At the ML-HSE06 + spin-orbit coupling level, In₀.₆₂₅Ga₀.₃₇₅P/Zn₀.₈₁₂₅Hg₀.₁₈₇₅Te (substrate: In₀.₁₂₅Al₀.₈₇₅As(001)) (remark: this method failed a lab check) shows a valence band discontinuity ΔE_v (positive if higher in the first layer) of -0.89 eV.